Learned estimates of DFT results for real and hypothetical materials

crystal & space group & system & theory & result \\
\hline
Nb6O24Ti3W & R3, rhombohedral & at 300 K & ML-DFT (r2SCAN) & lattice thermal conductivity without isotope scattering 2.09 W/m·K \\
CsBiSe2 & Pm & - & ML-hybrid DFT (HSE06) & clamped-ion dielectric permittivity ε(∞) 7.36 \\